monolayer Bi2Se3/Cu(111) interface
functional: ML-r2SCAN+rVV10 with HSE06 band edges
remark: this method failed a lab check
electron barrier: -0.88 eV

monolayer antimonene/Bi(0001) interface
functional: ML-r2SCAN+rVV10 with HSE06 band edges
remark: this method failed a lab check
electron barrier: 0.56 eV

monolayer arsenene/Mg(0001) interface
functional: ML-r2SCAN+rVV10 with HSE06 band edges
remark: this method failed a lab check
electron barrier: 0.56 eV

monolayer α-In2Se3 (octahedral In down)/Sn(101) interface
functional: ML-r2SCAN+rVV10 with HSE06 band edges
remark: this method failed a lab check
electron barrier: -0.46 eV

monolayer ZrS2/PtTe interface
functional: ML-r2SCAN+rVV10 with HSE06 band edges
remark: this method failed a lab check
electron barrier: 0.29 eV

monolayer Sb2Te3/Ru(10-10) interface
functional: ML-r2SCAN+rVV10 with HSE06 band edges
remark: this method failed a lab check
electron barrier: -0.13 eV

monolayer ZrNCl/W(100) interface
functional: ML-r2SCAN+rVV10 with HSE06 band edges
remark: this method failed a lab check
electron barrier: -0.19 eV

monolayer PtTe2/As(0001) interface
functional: ML-r2SCAN+rVV10 with HSE06 band edges
remark: this method failed a lab check
electron barrier: 0.44 eV

monolayer BiOCl/Tl(10-10) interface
functional: ML-r2SCAN+rVV10 with HSE06 band edges
remark: this method failed a lab check
electron barrier: -0.38 eV

monolayer MoSi2N4/RuAl(110) interface
functional: ML-r2SCAN+rVV10 with HSE06 band edges
remark: this method failed a lab check
electron barrier: 0.62 eV

monolayer WSi2N4/HfN(100) interface
functional: ML-r2SCAN+rVV10 with HSE06 band edges
remark: this method failed a lab check
electron barrier: -0.02 eV

monolayer MoSSe (S side down)/PdTe2 interface
functional: ML-r2SCAN+rVV10 with HSE06 band edges
remark: this method failed a lab check
electron barrier: 0.49 eV

monolayer PdS2/VN(100) interface
functional: ML-r2SCAN+rVV10 with HSE06 band edges
remark: this method failed a lab check
electron barrier: 0.43 eV

monolayer SnO/MoSi2(110) interface
functional: ML-r2SCAN+rVV10 with HSE06 band edges
remark: this method failed a lab check
electron barrier: 1.62 eV

monolayer TiS3 on VTe2
functional: ML-r2SCAN+rVV10 with HSE06 band edges
remark: this method failed a lab check
electron barrier: 0.36 eV

monolayer GeS/Sn(101) interface
functional: ML-r2SCAN+rVV10 with HSE06 band edges
remark: this method failed a lab check
electron barrier: 1.02 eV

monolayer PdSe2 on Ag(111)
functional: ML-r2SCAN+rVV10 with HSE06 band edges
remark: this method failed a lab check
electron barrier: 0.72 eV

monolayer WS2/TiSe2 interface
functional: ML-r2SCAN+rVV10 with HSE06 band edges
remark: this method failed a lab check
electron barrier: 1.60 eV

monolayer antimonene on Co(10-10)
functional: ML-r2SCAN+rVV10 with HSE06 band edges
remark: this method failed a lab check
electron barrier: 0.90 eV

monolayer MoSSe (S side down) on Pb(100)
functional: ML-r2SCAN+rVV10 with HSE06 band edges
remark: this method failed a lab check
electron barrier: 0.27 eV

monolayer GaSe/ZrSiS interface
functional: ML-r2SCAN+rVV10 with HSE06 band edges
remark: this method failed a lab check
electron barrier: 1.49 eV

monolayer WSSe (S side down)/PdTe2 interface
functional: ML-r2SCAN+rVV10 with HSE06 band edges
remark: this method failed a lab check
electron barrier: 0.77 eV

monolayer SnSe2/Ru(10-10) interface
functional: ML-r2SCAN+rVV10 with HSE06 band edges
remark: this method failed a lab check
electron barrier: 0.38 eV

monolayer HfSe2/PtTe2 interface
functional: ML-r2SCAN+rVV10 with HSE06 band edges
remark: this method failed a lab check
electron barrier: 0.22 eV

monolayer MoTe2/Fe(110) interface
functional: ML-r2SCAN+rVV10 with HSE06 band edges
remark: this method failed a lab check
electron barrier: 0.67 eV

monolayer MoS2 on PdTe2
functional: ML-r2SCAN+rVV10 with HSE06 band edges
remark: this method failed a lab check
electron barrier: 0.65 eV

monolayer PdS2/Ag(100) interface
functional: ML-r2SCAN+rVV10 with HSE06 band edges
remark: this method failed a lab check
electron barrier: 0.45 eV

monolayer SnO/graphite interface
functional: ML-r2SCAN+rVV10 with HSE06 band edges
remark: this method failed a lab check
electron barrier: 2.38 eV

monolayer Bi2Se3/Au(111) interface
functional: ML-r2SCAN+rVV10 with HSE06 band edges
remark: this method failed a lab check
electron barrier: -0.69 eV

monolayer antimonene on Pd(111)
functional: ML-r2SCAN+rVV10 with HSE06 band edges
remark: this method failed a lab check
electron barrier: 1.01 eV

monolayer WSi2N4/In(101) interface
functional: ML-r2SCAN+rVV10 with HSE06 band edges
remark: this method failed a lab check
electron barrier: 0.76 eV

monolayer PbI2 on TaC(100)
functional: ML-r2SCAN+rVV10 with HSE06 band edges
remark: this method failed a lab check
electron barrier: -0.49 eV